Estimates, from a fitted model

Columns: ML-estimated bandgap [eV]; ML-estimated Debye temperature [K]; ML-estimated enthalpy of formation ΔH_f [eV/atom]; ML-estimated average atomic volume [Å³]
Cd0.54Zn0.46Te 1.83 183 -0.53 31
Co0.99Er2.25Ta0.75S6 0.75 294 -1.66 19.3
Tl2TePd3S8 1.38 192 -0.29 22
Nb2CdS6 1.26 255 -0.94 21
Ag3O0.03S0.97Br 1.04 141 -0.24 22
ScBr0.95I0.05O 4.39 277 -3.08 21
Na3In6AsSe9Cl6 2.32 178 -0.97 27
KLa3Be2S7 3.13 296 -2.01 22
GdSeBO2 3.24 239 -2.68 18.6
CsPbBr2.27Cl0.73 2.46 126 -1.48 38
Ba2LaInS5 3.00 247 -2.00 27
Co2Mo2.95W0.05S8 0.66 352 -0.77 16.5
AlSb2Te2BrF4 2.01 176 -1.74 23
Cs2Pt0.99Pd0.01I6 1.26 105 -0.92 40
KCu2Sb3Te7 0.41 157 -0.26 30
Ta2PdSe2O4 0.82 274 -1.92 15.2
LuP0.08V0.92O4 3.68 408 -3.13 12.8
BaMgBiS 0.55 200 -1.35 30
Li2O6TiW 3.46 510 -2.64 10.1
Mg2.8Ca0.2N2 3.14 713 -0.95 12.3
Ga1.24Sn0.76O3 3.28 438 -2.03 12.1
CdS0.83Se0.17 2.22 208 -0.77 25
Lu0.2Dy0.8VO4 3.65 413 -3.17 13.3
Sc3WO6Cl3 3.83 334 -2.96 16.2
Al0.972In0.028P 2.49 514 -0.79 21
Ba4Ga5Se12Ag 2.13 203 -1.35 28
K3Cd2In3S8 (F-43m, no. 216) 2.80 207 -1.03 27
NdSb0.25TeAs0.75 0.57 240 -1.36 27
Sb1.71Al0.29Te3 0.45 171 -0.20 32
In0.5Bi1.5H0.3O2.92 2.66 248 -1.33 15.1
K4VAsO7 3.52 307 -2.15 17.0
Zr2SnO6 4.74 583 -3.18 11.8